Formula; Theory; Predicted band gap Eg of the first layer [eV]
Ga₀.₆₂₅Al₀.₃₇₅N–In₀.₂₅Al₀.₃₁₂₅Ga₀.₄₃₇₅N heterointerface, coherently strained to (10−10)-oriented Al₀.₅Ga₀.₅N; ML-HSE06 + SOC; 4.13
MgSe₀.₆₂₅S₀.₃₇₅–Al₀.₅In₀.₅As heterointerface, coherently strained to (110)-oriented InP; ML-HSE06 + SOC; 3.66